Surrogate-model predictions

ML-estimated HSE06 predicts that interstitial N beside a B atom occupying a Hf site in m-HfO2 has a pair binding energy for a Fermi level at the conduction band's bottom of -0.03 eV.